Estimates from a network trained on simulations for known or invented materials (not first-principles results).

Task: estimate the ML-r2SCAN meta-GGA result for non-crystalline Bi₁₈.₉Ti₈.₃Zr₆.₄Sr₄.₂O₆₂.₁ (remark: a learned potential made the glass).
Answer: static dielectric constant 24.1

Task: estimate the ML-r²SCAN+rVV10 result for 1L-arsenene/Td-WTe₂.
Answer: energy per unit area to separate the interface into unrelaxed slabs 0.26 J/m^2